These calculated values have been blurred a little, so none is exact.

For a ZrRuSi/GaN(000-1) stack (remark: this method failed its lab check), the approximate r²SCAN with HSE06 band edges electron barrier is 0.97 eV.
The approximate r²SCAN+rVV10 with HSE06 band edges number for the electron barrier of monolayer GeS on Au(110) (remark: this method failed a lab check: a barrier's change between two contacts, against spectra) is about 1.47 eV.
The predicted electron barrier for amorphous B0.9Dy0.1O1.5 on 4H-SiC (remark: a learned potential made the glass; this method failed a lab check: barrier for electrons; 4f levels left out), using approximate r²SCAN with hybrid band edges, is about 3.3 eV.
Using approximate r²SCAN+rVV10 with HSE06 band edges, we find that the electron barrier for a Zn(0001) contact to ML SnSe (remark: this method failed a lab check: a barrier's change between two contacts, against spectra) is 0.80 eV.
For a system consisting of a PtAl2/O-terminated diamond(001) stack (remark: this method failed its lab check), the approximate r²SCAN with HSE06 band edges electron barrier is about 3.27 eV.
Approximate r²SCAN with HSE06 band edges electron barrier for an Os/InAlAs2(110) stack (remark: this method failed a lab check: a barrier's change between two contacts on one III–V crystal; this method failed a lab check: a barrier's change between two nitrides or other such compounds on Si or Ge): -0.30 eV.
The value we adopt for the approximate r²SCAN+rVV10 with HSE06 band edges electron barrier of Pnma Ni2Si(001) on I-42d CuBSe2(110) (remark: this method failed a lab check: a barrier's change between two metals on one substrate) is about 1.44 eV.
With exchange and correlation described by approximate r²SCAN+rVV10 with HSE06 band edges, the electron barrier for a Re(0001) contact to ML GaS (remark: this method failed a lab check: a barrier's change between two contacts, against spectra) is 0.2 eV.
For hexagonal NbAu2(10-11) on top of rhombohedral B(11-20) (remark: this method failed a lab check: a barrier's change between two metals on one substrate), approximate r²SCAN+rVV10 with HSE06 band edges gives the electron barrier as 1.94 eV.
Density functional theory with approximate r²SCAN+rVV10 with HSE06 band edges puts the electron barrier for Im-3m W(110) on P63mc InN(10-10) (remark: this method failed a lab check: a barrier's change between two metals on one substrate) at about -0.34 eV.
Approximate r²SCAN+rVV10 with HSE06 band edges puts the electron barrier for trigonal ZrTe2(0001) on top of orthorhombic PbZrO3(011) (remark: this method failed a lab check: a barrier's change between two metals on one substrate) at 1.8 eV.
The approximate r²SCAN with HSE06 band edges result for the electron barrier of a ZrGe2/GaAs(110) stack (remark: this method failed a lab check: a barrier's change between two contacts on one III–V crystal; this method failed a lab check: a barrier's change between two nitrides or other such compounds on Si or Ge) is about 0.2 eV.
Q: What is the approximate r²SCAN+rVV10 with HSE06 band edges electron barrier for an Au(100) contact to ML BiOBr (remark: this method failed a lab check: a barrier's change between two contacts, against spectra)? A: 0.0 eV.
Entry for the Mo(110)–In2O3(0001) (corundum structure) interface: approximate r²SCAN+rVV10 with HSE06 band edges electron barrier = about -1.2 eV.
Evaluating the electron barrier for an IrGe/4H-SiC(0001) stack (remark: this method failed its lab check) with approximate r²SCAN with HSE06 band edges gives 1.45 eV.
The approximate r²SCAN with HSE06 band edges functional places the electron barrier for a V3B2/AlGaN2(000-1) stack (remark: this method failed its lab check) at 1.28 eV.
